Ca13Al15Sn3Rh2 in R-3m, No. 166 was studied in ML-DFT (r2SCAN), where its resistivity times mean free path along worst axis equals 58 ×10⁻¹⁶ Ω m².

Fe3Co2Rh3 in R-3m, No. 166 was studied in ML-DFT (r2SCAN), where its resistivity times mean free path along worst axis equals 12.7 ×10⁻¹⁶ Ω m².

V4Bi3Ir in Pmmm, No. 47 was studied in ML-DFT (r2SCAN), where its resistivity times mean free path along worst axis equals 74 ×10⁻¹⁶ Ω m².

Within ML-DFT (r2SCAN), Sr2HfIrGa2 in Ibam, No. 72 is found to have a resistivity times mean free path along worst axis of 68 ×10⁻¹⁶ Ω m².

Within ML-r²SCAN+rVV10, Sr8RuPt2 in C2/m, No. 12 is found to have a resistivity times mean free path along worst axis of 52 ×10⁻¹⁶ Ω m².

La3P2 in R-3m, No. 166 was studied in ML-r²SCAN+rVV10, where its resistivity times mean free path along worst axis equals 99 ×10⁻¹⁶ Ω m².

Within ML-r²SCAN+rVV10, Ba2Sr6Sb3As2 in Fmm2, No. 42 is found to have a resistivity times mean free path along worst axis of 316 ×10⁻¹⁶ Ω m².

Pd5Zn4Al in P4/mmm was studied in ML-DFT (r2SCAN), where its resistivity times mean free path along worst axis equals 13.1 ×10⁻¹⁶ Ω m².

TaNiRuIr in Pmmm, No. 47 was studied in ML-DFT (r2SCAN), where its resistivity times mean free path along worst axis equals 13.1 ×10⁻¹⁶ Ω m².

Within ML-DFT (r2SCAN), Rh5Mg3 in Cmmm, No. 65 is found to have a resistivity times mean free path along worst axis of 16.4 ×10⁻¹⁶ Ω m².

LaZn9In2 in R-3m, No. 166 was studied in ML-DFT (r2SCAN), where its resistivity times mean free path along worst axis equals 16.5 ×10⁻¹⁶ Ω m².

Sr4Mg3In4Co3 in Cmcm, No. 63 was studied in ML-DFT (r2SCAN), where its resistivity times mean free path along worst axis equals 67 ×10⁻¹⁶ Ω m².

Within ML-DFT (r2SCAN), Ca2Cu3AuZn4 in P-4m2, No. 115 is found to have a resistivity times mean free path along worst axis of 18.6 ×10⁻¹⁶ Ω m².

Tl4Cd2Pd39 in C2/m was studied in ML-DFT (r2SCAN), where its resistivity times mean free path along worst axis equals 16.6 ×10⁻¹⁶ Ω m².

Ru4ZnSi3 in R-3m was studied in ML-DFT (r2SCAN), where its resistivity times mean free path along worst axis equals 11.0 ×10⁻¹⁶ Ω m².

Sm2NiCu3Ge4 in P-4m2 was studied in ML-DFT (r2SCAN), where its resistivity times mean free path along worst axis equals 19.2 ×10⁻¹⁶ Ω m².

Within ML-DFT (r2SCAN), HfTi3Si4 in Pm, No. 6 is found to have a resistivity times mean free path along worst axis of 38.4 ×10⁻¹⁶ Ω m².

Within ML-DFT (r2SCAN), ScTi5N8 in C2/m, No. 12 is found to have a resistivity times mean free path along worst axis of 42.5 ×10⁻¹⁶ Ω m².

CaTaC in Pmmn, No. 59 was studied in ML-DFT (r2SCAN), where its resistivity times mean free path along worst axis equals 96 ×10⁻¹⁶ Ω m².

Within ML-DFT (r2SCAN), TbZr2Si2 in P4/mbm, No. 127 is found to have a resistivity times mean free path along worst axis of 24.6 ×10⁻¹⁶ Ω m².

Within ML-DFT (r2SCAN), La3IrPt2 in C2/m, No. 12 is found to have a resistivity times mean free path along worst axis of 22.6 ×10⁻¹⁶ Ω m².

Within ML-DFT (r2SCAN), LaFeNiAs2 in P4/nmm, No. 129 is found to have a resistivity times mean free path along worst axis of 56 ×10⁻¹⁶ Ω m².

Within ML-DFT (r2SCAN), LuMnNb4Si3C2 in Pnma is found to have a resistivity times mean free path along worst axis of 49.5 ×10⁻¹⁶ Ω m².

ScZr2Fe in Pnma, No. 62 was studied in ML-DFT (r2SCAN), where its resistivity times mean free path along worst axis equals 37.9 ×10⁻¹⁶ Ω m².

Ba2MgAg4Ge3 in P-4m2, No. 115 was studied in ML-DFT (r2SCAN), where its resistivity times mean free path along worst axis equals 29.3 ×10⁻¹⁶ Ω m².

Y5NiAu4 in P4/mmm was studied in ML-DFT (r2SCAN), where its resistivity times mean free path along worst axis equals 16.8 ×10⁻¹⁶ Ω m².

Within ML-r²SCAN+rVV10, Ni3Bi2O2 in C2/m, No. 12 is found to have a resistivity times mean free path along worst axis of 54 ×10⁻¹⁶ Ω m².

Au6ZnIn in P4/mmm, No. 123 was studied in ML-DFT (r2SCAN), where its resistivity times mean free path along worst axis equals 10.0 ×10⁻¹⁶ Ω m².

Within ML-DFT (r2SCAN), Ti5Ru4Zn in P4/mmm, No. 123 is found to have a resistivity times mean free path along worst axis of 48.9 ×10⁻¹⁶ Ω m².

Y4AlSnN2 in P-6m2, No. 187 was studied in ML-DFT (r2SCAN), where its resistivity times mean free path along worst axis equals 101 ×10⁻¹⁶ Ω m².

Mg2IrGe2 in C2/m, No. 12 was studied in ML-DFT (r2SCAN), where its resistivity times mean free path along worst axis equals 28.5 ×10⁻¹⁶ Ω m².

Within ML-DFT (r2SCAN), HgBiAs in R3m, No. 160 is found to have a resistivity times mean free path along worst axis of 71 ×10⁻¹⁶ Ω m².